Estimates for ideal, clean interfaces

Formula; Functional; Remark; Work of separation [J m-2]
TaN(11-20) (P-6m2)/Ti2O(0001) (P-3m1) interface; ML-estimated r2SCAN+rVV10; -; 4.88
TmTl(100) (Pm-3m)/ZrMo2(100) (Fd-3m) interface; ML-estimated r2SCAN+rVV10; -; 3.53
MgB2(0001) (P6/mmm)/SrGa4(103) (I4/mmm) interface; ML-estimated r2SCAN+rVV10; -; 2.57
ZrTe(10-10) (P-6m2)/SrH2(001) (Pnma) interface; ML-estimated r2SCAN+rVV10; this method failed a lab check: work of separation; 0.41
ThTe(110) (Pm-3m)/BaO2(001) (I4/mmm) interface; ML-estimated r2SCAN+rVV10; this method failed a lab check: work of separation; 4.21
Mg(0001)/MgB2(10−11) interface; ML-estimated r2SCAN+rVV10; this method has passed no lab check, and failed one on pairs that react; 1.84
FeNi(001) (P4/mmm)/RbI(100) (Fm-3m) interface; ML-estimated r2SCAN+rVV10; this method failed a lab check: work of separation; 0.35
Fm-3m ScSb(100) on F-43m ThNiSn(100); ML-estimated r2SCAN+rVV10; this method failed a lab check: work of separation; 1.58
TiAl3(001) (I4/mmm)/GdScO3(100) (Pnma) interface; ML-estimated r2SCAN+rVV10; this method failed a lab check: work of separation; 1.84
P42/mnm RuO2(101) on P63/mmc PtSb(10-10); ML-estimated r2SCAN+rVV10; -; 0.85
C(0001) (P63/mmc)/SnO2(100) (P42/mnm) interface; ML-estimated r2SCAN+rVV10; this method failed a lab check: work of separation; 0.36
Al(111)/LaInO3(001) interface; ML-estimated r2SCAN+rVV10; this method failed a lab check: a work of adhesion's change between two substrates; 1.73
Ru(10-11) (P63/mmc)/B(10-11) (R-3m) interface; ML-estimated r2SCAN+rVV10; this method failed a lab check: work of separation; 4.49
P42/mnm MoO2(100) on Pnma IrGe(011); ML-estimated r2SCAN+rVV10; -; 0.98
Cu(111) on ZrO2(111) (baddeleyite structure); ML-estimated r2SCAN+rVV10; this method failed a lab check: a work of adhesion's change between two substrates; 0.99
Zr5Te4(100) (I4/m)/TaNi2(110) (I4/mmm) interface; ML-estimated r2SCAN+rVV10; -; 1.55
Ti5Si4(100) (P41212)/ZrTe2(0001) (P-3m1) interface; ML-estimated r2SCAN+rVV10; -; 1.43
Im-3 IrP3(100) on P-43m Cu3TaSe4(100); ML-estimated r2SCAN+rVV10; -; 0.72
ThNi2(10-11) (P6/mmm)/CoF2(100) (P42/mnm) interface; ML-estimated r2SCAN+rVV10; this method failed a lab check: work of separation; 1.89
CaAg(001) (Cmcm)/NiS(02-21) (R3m) interface; ML-estimated r2SCAN+rVV10; -; 2.23
SrMg2As2(0001) (P-3m1)/AlP(110) (F-43m) interface; ML-estimated r2SCAN+rVV10; -; 0.89
LaTe(100) (Fm-3m)/Ni3S2(10-11) (R32) interface; ML-estimated r2SCAN+rVV10; -; 1.63
Fm-3m ThSe(100) on Fm-3m Na2Se(111); ML-estimated r2SCAN+rVV10; this method failed a lab check: work of separation; 0.31
F-43m BN(110) on P3221 SiO2(10-10); ML-estimated r2SCAN+rVV10; -; 2.33